AgZn₆Ga₂ [#71] by ML-r²SCAN -> Debye temperature 254 K